ML-r2SCAN+rVV10 with HSE06 band edges predicts that a Cl dopant on a S site in Mg₂HgZnS₄ (I-4) (remark: further charges may be stable) has a donor level (+/0) above E_v of 2.7 eV.
ML-r2SCAN predicts that NiCr3P8 (P2/m) has a free-carrier plasma frequency of 1.7 eV.
ML-r2SCAN+rVV10 predicts that a dilute Cr solute in Bi (C2/m) has a solution energy relative to the elemental solute of 1.3 eV.
ML-r2SCAN with HSE06's shift predicts that amorphous Hf₂₉.₁Al₅.₁O₆₅.₈ (remark: a learned potential made the glass; this method failed a lab check) has an estimated Tauc gap energy E_T of 5.5 eV.
ML-r2SCANh predicts that K₂ZnO(O₂) (Cmc2₁) has a ΔH_f of -1.2 eV atom⁻¹.
ML-r2SCAN gives BaMgB2O5 (C2) an ion-clamped dielectric constant (r²SCAN) of 2.7.
ML-r2SCAN gives CdCa in contact with amorphous Al₂O₃ (remark: a learned potential made the glass) an ideal work of separation with unrelaxed surfaces of 2.3 J m-2.
ML-r2SCAN+rVV10 predicts that the (02-21) surface of In3AsSe3 (R3m) has a surface energy γ of 0.6 J m-2.
ML-r2SCAN gives Pt₃Fe(20-21) (P6₃/mmc) an electron work function of 5.3 eV.
ML-r2SCAN+rVV10 predicts that amorphous InSbS (atomic ratio In:Sb:S = 17:45:38) (remark: a learned potential made the glass) has a mass density (ρ) of 5.2 g/cm³.
ML-r2SCAN+rVV10 gives GeS monolayer on a NiTe₂ electrode a work of separation without relaxation of 0.4 J m-2.
ML-HSE06 gives InGaAlSb₃(110) (Imm2) (from the bulk band edges) an ionization potential of 4.8 eV.